Estimated by a model fitted to DFT

| formula | space group | case | functional | remark | result |
|---|---|---|---|---|---|
| 4H-SiC | P63mc | V_Si vacancy beside a Si_C substitution | surrogate HSE06 | shallow levels aren't counted | transition level for +1/0 relative to the VBM 0.86 eV |
| monoclinic HfO2 | P21/c | W on Hf's site next to interstitial Cu | surrogate HSE06 | shallow levels aren't counted | thermodynamic charge transition level (-1/-2) from the valence band 5.02 eV |
| monoclinic Ga2O3 | - | As substituting for O next to the N_O substitutional defect | ML-HSE06 | shallow levels aren't counted | (+5/+4) level measured from the valence band maximum 0.28 eV |
| wurtzite AlN | - | single Ta atom replacing Al and La at a site normally held by Al on neighbouring sites | estimated HSE06 | shallow levels aren't counted | +1/0 level relative to the VBM 4.29 eV |